# Learned estimates of DFT results for known or invented materials (not first-principles results)

ML-r2SCAN+rVV10 with HSE06 band edges run on tetragonal BiOCl(001)/monoclinic P2O5(001) heterojunction finished: valence offset (film less substrate) = 2.4 eV